Calculated results with some random noise added

With approximate HSE06, we obtain for S in interstitial configuration [-2] in α-quartz SiO2 a diffusion barrier (along [0 0 1]) of 0.15 eV. Calculations on nitrogen substituting for selenium beside chlorine at a selenium site in zinc-blende ZnSe with approximate HSE06 yield a binding energy in the neutral charge state of 3.21 eV. With approximate HSE06, we obtain for the 1NN complex of a single S atom replacing N with Ca at a site normally held by Al in wurtzite AlN an energy of the +2/+1 transition below the conduction band bottom of 5.15 eV. Calculations on the N_O-Sc_Hf complex in polar orthorhombic HfO2 with approximate HSE06 yield a defect-pair binding energy for N_O(+1) + Sc_Hf(-1) → N_O–Sc_Hf(0) of 0.34 eV.